Surrogate-model predictions

## MoSi2(101) grown on Ni3N(10-11)
surrogate r2SCAN+rVV10 results
work of separation (WoS): 5.32 J/m^2

## PdAs2(100) grown on ZrSi(010)
surrogate r2SCAN+rVV10 results
work of separation (WoS): 1.8 J/m^2

## Ta2C(10-10) grown on Sr2Si(100)
surrogate r2SCAN+rVV10 results
remark: this method failed a lab check: work of separation
work of separation (WoS): 2.16 J/m^2

## Ba(110) on La-terminated La2SiO5(010)
surrogate r2SCAN+rVV10 results
remark: this method failed a lab check: a work of adhesion's change between two substrates
interfacial cleavage energy: 0.78 J/m^2

## K3Sb(0001) grown on YVO4(110)
surrogate r2SCAN+rVV10 results
work of separation (WoS): 0.62 J/m^2

## HfMo2(100) grown on Pd2Si(10-10)
surrogate r2SCAN+rVV10 results
work of separation (WoS): 4.31 J/m^2

## SrCaSi(100) grown on AlN(10-10)
surrogate r2SCAN+rVV10 results
work of separation (WoS): 1.61 J/m^2

## Pt(001) on PbO(001)
surrogate r2SCAN+rVV10 results
remark: this method failed a lab check: a work of adhesion's change between two substrates
interfacial cleavage energy: 1.42 J/m^2

## SrTl(111) grown on YB2(10-11)
surrogate r2SCAN+rVV10 results
work of separation (WoS): 1.77 J/m^2

## Co2B(101) grown on Ca3Ti2O7(100)
surrogate r2SCAN+rVV10 results
remark: this method failed a lab check: work of separation
work of separation (WoS): 1.05 J/m^2

## Fddd TiGe2(111) on P41212 TeO2(100)
surrogate r2SCAN+rVV10 results
remark: this method failed a lab check: work of separation
work of separation (WoS): 0.46 J/m^2

## P63/mmc Ti2AlN(0001) on P4/mmm PdHg(110)
surrogate r2SCAN+rVV10 results
work of separation (WoS): 3.69 J/m^2

## P4/mmm CuAu(110) on Pm-3m PaIr3(100)
surrogate r2SCAN+rVV10 results
work of separation (WoS): 3.41 J/m^2

## TaN(10-10) [P-6m2] grown on BiInO3(110)
surrogate r2SCAN+rVV10 results
remark: this method failed a lab check: work of separation
work of separation (WoS): 1.07 J/m^2

## TiS2(0001) grown on HfSiO4(100)
surrogate r2SCAN+rVV10 results
work of separation (WoS): 0.32 J/m^2

## Fm-3m BaTe(100) on Pbca HfO2(001)
surrogate r2SCAN+rVV10 results
work of separation (WoS): 0.78 J/m^2

## YCu5(10-10) grown on Cs2TeBr6(100)
surrogate r2SCAN+rVV10 results
remark: this method failed a lab check: work of separation
work of separation (WoS): 0.42 J/m^2

## ThSe(100) grown on K2S(110)
surrogate r2SCAN+rVV10 results
remark: this method failed a lab check: work of separation
work of separation (WoS): 0.47 J/m^2

## Rb2P3(111) grown on cubic C(111)
surrogate r2SCAN+rVV10 results
work of separation (WoS): 1.6 J/m^2

## Cu2SnTe3(101) grown on PbSe(111)
surrogate r2SCAN+rVV10 results
remark: this method failed a lab check: work of separation
work of separation (WoS): 0.43 J/m^2

## V5Si3(110) grown on ZrMo2(110)
surrogate r2SCAN+rVV10 results
work of separation (WoS): 4.83 J/m^2

## Zr2Si(001) grown on TiSe(10-10)
surrogate r2SCAN+rVV10 results
work of separation (WoS): 2.81 J/m^2

## Cr3C2(001) grown on Co2Al9(001)
surrogate r2SCAN+rVV10 results
work of separation (WoS): 3.94 J/m^2

## SrTl(110) grown on CaTi2O4(001)
surrogate r2SCAN+rVV10 results
work of separation (WoS): 1.16 J/m^2

## Li(100) grown on BaI2(101)
surrogate r2SCAN+rVV10 results
remark: this method failed a lab check: work of separation
work of separation (WoS): 0.49 J/m^2

## NbSe2(0001) grown on InGaO3(10-10)
surrogate r2SCAN+rVV10 results
remark: this method failed a lab check: work of separation
work of separation (WoS): 0.39 J/m^2

## Pd(111) grown on Bi2Te2Se(0001)
surrogate r2SCAN+rVV10 results
remark: this method failed a lab check: work of separation
work of separation (WoS): 1.57 J/m^2

## Co2MnSn(111) grown on SiC(110) [F-43m]
surrogate r2SCAN+rVV10 results
remark: this method failed a lab check: work of separation
work of separation (WoS): 3.79 J/m^2

## Mg(10-11) grown on PdHg(110)
surrogate r2SCAN+rVV10 results
work of separation (WoS): 2.15 J/m^2

## β-MoTe2(001) grown on Ti(10-10)
surrogate r2SCAN+rVV10 results
work of separation (WoS): 2 J/m^2

## NiGe(001) grown on ScNi2(100)
surrogate r2SCAN+rVV10 results
work of separation (WoS): 3.44 J/m^2

## Cr(110) grown on SnO2(101)
surrogate r2SCAN+rVV10 results
remark: this method failed a lab check: work of separation
work of separation (WoS): 4.2 J/m^2